These calculated values have been blurred a little, so none is exact.

The approximate HSE06 E_CBM - E(+2/0) for the (Zr(Y) + Ge(Y)) complex in C-type O3Y2 is about 2.34 eV.
The approximate r²SCAN functional places the metastable E(+4/+3) - E_VBM for the (C(O) + Al(Hf)) complex in ordered Hf0.5Zr0.5O2 (Pc, an ordered alloy) at about 0.3 eV.
Here the E_bind of the vacancy-impurity complex (attractive if > 0) for diffusion of Nb-site Ge via Nb vacancies in bcc Nb (Im-3m) is given by approximate r²SCAN as about 0.50 eV.
Checked the approximate PBE0 E(+3/+1) - E_VBM for the (v(Mg) + N(O)) complex in rock-salt MgO (remark: N_O–v_Mg(+3) can rearrange into a lower defect; N_O–v_Mg can rearrange into a lower defect) and got about 1.31 eV.
Within approximate HSE06, the segregation energy E_seg from the Si0.5Ge0.5 interior for Sn replacing Ge or Si at the interface between Si0.5Ge0.5 and the Si(110) substrate (1.19×10¹⁴ per cm²) (remark: the alloy is an ordered stand-in) comes to -0.07 eV.
In the approximate HSE06 description of substitutional B on the Al or Ga site at the Al0.5Ga0.5As/GaAs(001) heterointerface (1.56×10¹⁴ per cm²), the partitioning energy (bulk Al0.5Ga0.5As minus bulk GaAs) is about -0.04 eV.
